# Learned estimates of DFT results (not simulated directly)

cubic Ti3InC in Pm-3m, cubic
functional: ML-r²SCAN
widest phonon gap: 198 cm-1